Cs3Eu(PO4)2 in P2_1/m by ML-HSE06 → estimated band gap E_g 2.80 eV
LaTi(PO4)2 in P-3m1 by ML-HSE06 → estimated band gap E_g 2.88 eV